* hexagonal TaSi₂(0001)/cubic CaSe(100) interface: ML-r2SCAN+rVV10 (remark: this method failed a lab check) interfacial work of separation 1.0 J/m²
* Si₂₇.₁Y₁₂.₂Al₁.₂O₂₉.₇N₂₉.₇ glass: ML-r2SCAN+rVV10 (remark: a learned potential made the glass) energy of formation ΔE_f -2.3 eV per atom
* amorphous SiO₂/HfO₂ stack with a layer of tin oxide: ML-DFT-r2SCAN (remark: a learned potential made the glass; this method failed a lab check; the HfO2 is largely crystalline) V_t shift -0.02 V
* tetragonal LaPtBeO (P4/nmm): ML-DFT-r2SCAN shear modulus μ 38 GPa
* amorphous Co87Sc13 oxynitride with 7% N: ML-r2SCAN+rVV10 (remark: a learned potential made the glass) ρ 5.4 g/cm^3
* junction between Zn₀.₃₇₅Cd₀.₆₂₅Se and In₀.₈₇₅Ga₀.₁₂₅As, pseudomorphic on In₀.₇₅Ga₀.₂₅As(001): ML-HSE06 + spin-orbit coupling (remark: this method failed a lab check) valence band offset (Zn₀.₃₇₅Cd₀.₆₂₅Se relative to In₀.₈₇₅Ga₀.₁₂₅As) -0.8 eV
* TiS3 (P21/m), interstitial N: an ML model of the study of a defect (r2SCAN+rVV10, against HSE06's band edges) (remark: further charges may be stable) ΔE_f of the defect at midgap under optimal growth conditions for its formation 3.0 eV
* In0.4375Ga0.5625As/Al0.6875Ga0.3125As0.4375Sb0.5625 on InP(110): ML-HSE06 + spin-orbit coupling (remark: this method failed a lab check) conduction band offset (Al₀.₆₈₇₅Ga₀.₃₁₂₅As₀.₄₃₇₅Sb₀.₅₆₂₅ relative to In₀.₄₃₇₅Ga₀.₅₆₂₅As) 1.0 eV
* Mn11Co4P2O33 (Fm-3m), at 300 K: ML-r2SCAN+U monoisotopic lattice thermal conductivity 20 W/mK
* trigonal Cd₂HgS₃ (P3̄m1), Hg_S: ML-r2SCAN with HSE06 band edges (remark: further charges may be stable) (0/1+) donor level above the valence band 1.1 eV
* amorphous Nb50Hf47Zr3 oxide: ML-r2SCAN with HSE06's shift (remark: a learned potential made the glass; this method failed a lab check) estimated Tauc band gap 4.3 eV
* monoclinic MgTa₂Co₃Sb₃ (Cc): ML-DFT-r2SCAN estimated energy band gap 1.2 eV
* Ta(100)/single-layer Sb₂Te₃: ML-r2SCAN+rVV10 with HSE06 band edges (remark: this method failed a lab check) Schottky barrier height for electrons 0.0 eV
* a-SiO₂/a-HfO₂ (oxide layer: 75% B + 25% Y): ML-DFT-r2SCAN (remark: a learned potential made the glass; this method failed a lab check; the HfO2 is largely crystalline) V_t shift -0.23 V
* amorphous Si58La23Fe19 oxide: ML-DFT-r2SCAN (remark: a learned potential made the glass) DC dielectric constant 10
* amorphous SiO2/HfO2 with an oxide layer of 50% Bi and 50% V: ML-DFT-r2SCAN (remark: a learned potential made the glass; this method failed a lab check; the HfO2 is largely crystalline) V_t shift -0.46 V
* Ba0.5Ca0.5Zr0.5Hf0.5O3/KNbO3 on SrSnO3(001): an ML model of a dielectric-dependent hybrid + spin-orbit coupling (remark: this method failed a lab check) valence band offset (Ba₀.₅Ca₀.₅Zr₀.₅Hf₀.₅O₃ relative to KNbO₃) -0.5 eV
* Hf₂₇.₃La₄.₈Al₂.₄O₆₅.₅ glass: ML-r2SCAN with HSE06's shift (remark: a learned potential made the glass; this method failed a lab check) estimated Tauc band gap 5.6 eV
* rhombohedral Pb₃(BO₃)₂ (R3̄), (0001) surface: ML-r2SCAN+rVV10 VBM depth below vacuum 5.0 eV
* hexagonal AgAlO₂ (P6₃/mmc): ML-DFT-r2SCAN (remark: without LO-TO splitting) maximum zone-center phonon frequency (no LO-TO splitting) 779 cm^-1
* Zr₂Ag in contact with ZnS(110): ML-DFT-r2SCAN specific interface energy γ_i -1.0 J/m²
* orthorhombic LaAu₆In (Pmm2): ML-DFT-r2SCAN formation energy from the elements -0.5 eV per atom
* orthorhombic BeSc₂Te₄ (Pnma), (101) surface: ML-r2SCAN+rVV10 VBM depth below vacuum 5.2 eV
* AlAg3B4O9 (P-3): ML-PBEsol+U static k value 9
* Ta4BeSiP2 (P-3m1): ML-DFT-r2SCAN shear modulus μ 118 GPa
* monoclinic RbHgSbS₃ (C2/c): ML-r2SCAN+rVV10 (remark: without LO-TO splitting) maximum zone-center phonon frequency (no LO-TO splitting) 358 cm^-1
* tetragonal Ti₅Se₄(110)/tetragonal LuVO₄(100) interface: ML-r2SCAN+rVV10 (remark: this method failed a lab check) interfacial work of separation 0.9 J/m²
* GaSb/Al0.625Ga0.375Sb on InP(110): ML-HSE06 + spin-orbit coupling (remark: this method failed a lab check) valence band offset (GaSb relative to Al₀.₆₂₅Ga₀.₃₇₅Sb) 0.3 eV
* ITZO glass (In:Zn:Sn = 43:37:20): ML-DFT-r2SCAN (remark: a learned potential made the glass) DC dielectric constant 15
* La₂₂.₇Si₁₅.₃Al₃.₃O₃₇N₂₁.₇ glass: ML-r2SCAN with HSE06's shift (remark: a learned potential made the glass; this method failed a lab check) estimated Tauc band gap 3.9 eV
* gallium-germanium-tellurium-selenium glass (32 at.% Ga, 12 at.% Ge, 30 at.% Te and 26 at.% Se): ML-r2SCAN+rVV10 (remark: a learned potential made the glass) energy of formation ΔE_f -0.3 eV per atom
* monoclinic LaSiAs₂P (P2₁): ML-DFT-r2SCAN estimated energy band gap 0.2 eV